Estimates for ideal, clean interfaces

Calculations on a TiN(100)/cubic CsPbBr3(100) stack with ML-estimated r2SCAN+rVV10 (remark: this method failed a lab check: work of separation) yield a work of interfacial separation of 0.71 J m-2.
With ML-estimated r2SCAN+rVV10, we obtain for a ScAl3(110)/Ni3Se2(10-11) stack a work of interfacial separation of 2.23 J m-2.
Calculations on a BeO2H2(001)/SrAgP(10-14) stack with ML-estimated r2SCAN+rVV10 yield a work of interfacial separation of 0.74 J m-2.
With ML-estimated r2SCAN+rVV10, we obtain for W(110) on a B-terminated CuAl2-structured Ta2B(001) substrate (remark: this method has passed no lab check, and failed one on pairs that react) a work of separation (WoS) of 5.98 J m-2.
Calculations on a Tc(10-11)/tetragonal MoO2(001) stack with ML-estimated r2SCAN+rVV10 yield a work of interfacial separation of 3.09 J m-2.
Calculations on an Ir(111)/Ag2BaSnS4(100) stack with ML-estimated r2SCAN+rVV10 (remark: this method failed a lab check: work of separation) yield a work of interfacial separation of 1.97 J m-2.
With ML-estimated r2SCAN+rVV10, we obtain for a ZrN(100)/Cr3Si(111) stack a work of interfacial separation of 3.81 J m-2.
With ML-estimated r2SCAN+rVV10, we obtain for Fd-3m LaPt2(111) on Fm-3m Al(111) a work of interfacial separation of 2.94 J m-2.